Sc-In compound Sc₃In₅ (Cmcm) by ML-DFT-r2SCAN -> intraband plasma frequency 3.22 eV
ordered Sn₀.₅Ge₀.₅BiPdRh (R3m) by ML-DFT-HSE06 -> predicted band-gap energy 0.00 eV
C₉H₁₄N₄O₄ (P2₁) by ML-r²SCAN+rVV10 -> electron band mass 8.6 m₀
V-Ni-Pt compound VNiPt₂ (P4/mmm), (1 1 0) facet by ML-DFT-r2SCAN -> vacuum work function 4.69 eV
Nb2Te9 (P-1) by ML-r²SCAN+rVV10 -> predicted band-gap energy 0.53 eV
junction between YₓBi₁₋ₓScO₃ (x = 0.5) and BaTiO₃ (substrate: SrZrO₃(001)) by an ML model of a dielectric-dependent hybrid+SOC (remark: this method failed a lab check) -> VBO (Y₀.₅Bi₀.₅ScO₃ − BaTiO₃) 0.38 eV
Na2MnGeS4 (Pmn21), (110) surface, from the bulk band edges by ML-DFT-r2SCAN -> ionization potential 4.75 eV
ReSi on InGaP2(001) by ML-DFT-r2SCAN -> interfacial energy per unit area (γ_int) 1.37 J/m^2
sodium manganese trifluoride (Pnma) by ML-r²SCAN+U and HSE06 -> high-frequency dielectric constant 2.11
Mo3Al4Sb2 (C2) by ML-DFT-r2SCAN -> heat of formation -0.15 eV/atom
junction between CaZrₓGe₁₋ₓO₃ (x = 0.5) and LaScO₃ (substrate: SrTiO₃(001)) by an ML model of a dielectric-dependent hybrid+SOC (remark: this method failed a lab check) -> VBO (CaZr₀.₅Ge₀.₅O₃ − LaScO₃) -0.69 eV
ZrAs₂B (P2₁/c), neutral As vacancy defect, As-rich limit by ML-DFT-r2SCAN -> E_f 2.41 eV